Estimates, from a fitted model

Table. ML-estimated volume per atom [Å³ per atom].
SrH2C6SO4 = 12.1
monoclinic Ag2BaCuO8V2 [P21/c] = 13.6
As4In4SZn = 26
triclinic AlF4H3O [P-1] = 9.1
Mo3N9S22 = 22
Cl3Na7O2 = 18.9
CaNa2O7V2 = 14.3
monoclinic CeP2Rb3S8 [P21/c] = 28
Re3Si5Sr2 = 18.6
H2C6Br2NOF3 = 14.1
B6H4PbS2 = 13.3
TaNb0.7I1.3O = 22
TmAl8Cu4 = 15.3
As13Ge10K3Mg2 = 25
hexagonal Li2O15Sr5W3 [P63mc] = 12.6
Ba2Na3Nb2O10Tm = 14.8
V17H20N2O [P1] = 7.9
tetragonal Sn0.6Si0.4O2 [P42/mnm] = 10.2
KLaAs2H2O8 = 13.5
CdGd4Nd = 31
Ag2Bi2Cl2O3 = 18.8
Ag3Mg2Te4 = 28
BaNb2As1.5P0.5O11 = 14.4
INa5O6 = 12.3
BiCoS3Zn = 21
La2.97Nd0.03Ge3Br2 = 27
CoMn3 = 12.3
CaP2Pt2 = 16.7
CsEuF5Tl2 = 22
Rb2ReI6 = 40
B6BrCsNa2S10 = 22
HNaO8P2V2 = 11.0